Surrogate-model predictions

ML-predicted HSE06 run on wurtzite gallium(III) nitride [P6₃mc], pair made of a C substitutional on Ga and a Lu substitutional on Ga (C_{Ga}–Lu_{Ga}) finished: Eb (positive means attraction) for (C_{Ga}-Lu_{Ga})⁺ from C_{Ga}⁺ + Lu_{Ga}⁰ = 0.54 eV
estimated HSE06 run on 4H-carborundum, pair made of a Ga substitutional on Si and a vanadium substitutional on Si (remark: shallow levels aren't counted) finished: double acceptor level (-/2-) above Ev = 2.56 eV
ML-estimated HSE06 run on HfO2 [Pca21], vacancy of O next to interstitial Ni finished: Eb (positive means attraction) for (V_{O}-Niᵢ)²⁺ from V_{O}²⁺ + Niᵢ⁰ = 1.12 eV
ML-HSE06 run on cubic carbon [Fd-3m], pair made of a substitutional F impurity and Cr in an interstitial position (F_{C}–Crᵢ) (remark: shallow levels aren't counted) finished: acceptor level (0/-) above Ev = 3.75 eV